{"formula": "amorphous Mo72Si17Au11", "xc": "ML-DFT-r2SCAN", "remark": "a learned potential made the glass; the modulus is about 15% above a fully relaxed glass's", "Young's modulus (Y) [GPa]": 174}
{"formula": "LaNiSb metallic glass (atomic ratio La:Ni:Sb = 77:10:13)", "xc": "ML-r²SCAN+rVV10", "remark": "a learned potential made the glass", "Young's modulus (Y) [GPa]": 33}
{"formula": "amorphous Ni57Fe26B10Si7", "xc": "ML-DFT-r2SCAN", "remark": "a learned potential made the glass; the modulus is about 15% above a fully relaxed glass's", "Young's modulus (Y) [GPa]": 135}
{"formula": "amorphous Zr62Bi33Sc5 oxide", "xc": "ML-r²SCAN+rVV10", "remark": "a learned potential made the glass", "Young's modulus (Y) [GPa]": 96}
{"formula": "amorphous Nb43La39Hf18 oxide", "xc": "ML-r²SCAN+rVV10", "remark": "a learned potential made the glass", "Young's modulus (Y) [GPa]": 86}
{"formula": "amorphous Al47Hf38Si15 oxide", "xc": "ML-r²SCAN+rVV10", "remark": "a learned potential made the glass", "Young's modulus (Y) [GPa]": 136}
{"formula": "a-AgMgTeSe (atomic ratio Ag:Mg:Te:Se = 34:29:17:20)", "xc": "ML-r²SCAN+rVV10", "remark": "a learned potential made the glass", "Young's modulus (Y) [GPa]": 45}
{"formula": "amorphous Ge33Sb15As5Te47", "xc": "ML-r²SCAN+rVV10", "remark": "a learned potential made the glass", "Young's modulus (Y) [GPa]": 27}